Learned estimates of DFT results for real and hypothetical materials

Within ML-RPBE, the (201) facet of tetragonal Zr₁₂Si₄SnBi in P4/mbm, no. 127 is found to have a RPBE ΔE_ads(*N) of -2.68 eV.
TbNb3ZnO10 in P1 was studied in ML-r2SCAN+rVV10, where its CBM effective mass equals 1.97 mₑ.
Within ML-HSE, hexagonal calcium aluminum phosphide Ca₃Al₂P₄ in P6̄, no. 174 is found to have a predicted band gap E_g of 1.80 eV.
Within ML-HSE, orthorhombic Er₈V₂Si₂Te₆S₃ in F222, no. 22 (remark: 4f levels left out) is found to have a predicted band gap E_g of 0.30 eV.
Within ML-r²SCAN, a dilute Sr solute in In in Fm-3m is found to have a heat of solution with respect to the pure elemental solute of -1.37 eV.
Within ML-r2SCAN+D3, Al₀.₀₆Ge₀.₄₃Se₀.₅₁ glass (remark: a learned potential made the glass) is found to have a predicted band gap excluding tail states of 1.58 eV.
Within ML-r2SCAN+rVV10 with HSE06 band edges, 1L-GeSe/TiTe₂ (remark: this method failed a lab check) is found to have an n-type SBH of 1.62 eV.
Within ML-HSE, the (010) surface of In6SbAs2P3 in Imm2 (from the bulk band edges) is found to have an ionisation energy of 5.15 eV.
Fm-3m BaO(100) on P3121 Te(10-10) was studied in ML-r2SCAN+rVV10 with HSE06 band edges, where its VBO (BaO relative to Te) equals -1.26 eV.
Within ML-r²SCAN, BaAgAl2 in P-6m2 is found to have a free-carrier plasma frequency of 4.23 eV.
Within ML-r2SCAN+rVV10 and HSE06, monoclinic thallium calcium fluoride TlCaF₅ in C2/c, no. 15 is found to have a static relative permittivity of 8.8.
The (0001) surface of HfZn3Ga3 in R-3m was studied in ML-r²SCAN, where its vacuum work function equals 4.32 eV.